Machine-learning estimates, not calculations

At the ML-predicted r2SCAN+rVV10 level, the Pb-terminated PbTiO3 (100)/Au (111) interface (remark: this method failed a lab check: a work of adhesion's change between two substrates) shows a work of separation of 0.73 J/m².
At the ML-predicted r2SCAN+rVV10 level, face-centered cubic Pt (111)/rhombohedral HgIn (01-12) shows a work of separation of 2.87 J/m².
At the ML-predicted r2SCAN+rVV10 level, tetragonal CrO2 (110)/tetragonal CdGeAs2 (110) (remark: this method failed a lab check: work of separation) shows a work of separation of 0.88 J/m².
At the ML-predicted r2SCAN+rVV10 level, monoclinic NbSb2 (20-1)/trigonal SiO2 (10-10) (remark: this method failed a lab check: work of separation) shows a work of separation of 1.47 J/m².
According to ML-predicted r2SCAN+rVV10, the ZnF2 (110)/Be (0001) interface (remark: this method failed a lab check: a work of adhesion's change between two substrates) has a work of separation of 0.69 J/m².
At the ML-predicted r2SCAN+rVV10 level, tetragonal MoB (001)/cubic Cu3NbS4 (100) (remark: this method failed a lab check: work of separation) shows a work of separation of 1.09 J/m².
According to ML-predicted r2SCAN+rVV10, Fm-3m Cu(110) on Fm-3m LaH2(111) has a work of separation of 2.2 J/m².
At the ML-predicted r2SCAN+rVV10 level, Fm-3m Tl2PtCl6(110) on Fm-3m LuN(100) shows a work of separation of 0.65 J/m².
At the ML-predicted r2SCAN+rVV10 level, orthorhombic ZrSi (001)/rhombohedral YOF (0001) (remark: this method failed a lab check: work of separation) shows a work of separation of 0.77 J/m².
At the ML-predicted r2SCAN+rVV10 level, hexagonal Co (0001)/rhombohedral MgPSe3 (0001) (remark: this method failed a lab check: work of separation) shows a work of separation of 1.39 J/m².
At the ML-predicted r2SCAN+rVV10 level, the quartz-structured SiO2 (0001)/Sr (111) interface (remark: this method failed a lab check: a work of adhesion's change between two substrates) shows a work of separation of 0.35 J/m².
At the ML-predicted r2SCAN+rVV10 level, cubic LuRh2 (100)/B1 HoN (100) (remark: this method failed a lab check: work of separation) shows a work of separation of 2.22 J/m².
According to ML-predicted r2SCAN+rVV10, cubic Co3O4 (100)/tetragonal PbClF (001) has a work of separation of 0.89 J/m².
At the ML-predicted r2SCAN+rVV10 level, Pm-3m NdCd(111) on I4/mcm Mo5Si3(101) shows a work of separation of 3.08 J/m².
According to ML-predicted r2SCAN+rVV10, P-1 CaGe2O5(010) on C2/m MgV2O6(001) has a work of separation of 1.05 J/m².
At the ML-predicted r2SCAN+rVV10 level, Pnma Ir3Si4(100) on Cmcm BaPdS2(110) (remark: this method failed a lab check: work of separation) shows a work of separation of 1.16 J/m².